All results below come from a machine-learned surrogate that estimates what the named method would give; none is a calculation or measurement. Some random noise has been added.

Our ML-estimated HSE06 estimate of the association energy (neutral pair from neutral constituents, positive = bound) for the C_Zr–Mn_i complex in HZO (HfZrO4) (Pc, No. 7, alloy with ordered site occupancy) is 2.2 eV.
Estimated complex binding energy (isolated defects minus complex) for neutral defects for interstitial Pt next to interstitial vanadium in InGaZnO4 (P2/m, an ordered alloy) (ML-estimated HSE06): 0.7 eV.
In ML-estimated HSE06, the E_b (> 0 is attractive) for neutral defects associated with a vacancy of Se next to Bi on W's site in 2H-WSe2 (P63/mmc) is 1.7 eV.
The ML-estimated HSE06 result for the complex binding energy for neutral pair from neutral constituents (isolated defects minus complex) of the (Ag(Si)–Au(Si)) defect complex in 3C-SiC (F-43m, #216) is 0.87 eV.
With ML-estimated r2SCAN+rVV10, the work of adhesion (energy per area to part the interface into relaxed surfaces, leaving the impurity where the energy is lower) for the Nb(110)/HfO2(210) (polar orthorhombic hafnia structure) boundary decorated with boron at 0.47 monolayer coverage (remark: this method failed a lab check: a work of adhesion's change between two substrates) is about 1.9 J m-2.
The short answer is that the ML-estimated r2SCAN work of separation (relaxed separated slabs minus the joined interface, per unit area, with the impurity on its preferred side) for the Pb(111)/B-ended TaB2(0001) (aluminium diboride type) junction incorporating boron at 1.43 monolayer coverage (remark: not checked against measurements) is 0.8 J m-2.
The ML-estimated r2SCAN prediction for the energy of segregation (dopant at the optimal interface site minus dopant in the semiconductor) of boron substituting for Si at the interface between WGe2 (MoSi2 type) and Si(100) (remark: an idealized interface) is about -0.45 eV.
With ML-estimated r2SCAN, the work of adhesion (energy per area to part the interface into relaxed surfaces, leaving the impurity where the energy is lower) for a layer of Sn(100) on a substrate of TiSi(210) (FeB type) with 2.7 nitrogen atoms per square nanometre sandwiched between them (remark: not checked against measurements) is 0.95 J m-2.
The total binding energy (neutral cluster relative to all its separate neutral parts, positive if bound) for a dopant-vacancy complex of composition In2Be2V in diamond-cubic Ge (Fd-3m), according to ML-estimated HSE06, is 3.5 eV.
For a system consisting of a film of Pt(001) on Pd2Si(11-21) (Fe2P type) with zirconium at 1/3 monolayer coverage at the interface (remark: not checked against measurements), the ML-estimated r2SCAN film-substrate work of separation (including relaxation, with the impurity remaining on the surface where it is more stable) is 2.7 J m-2.
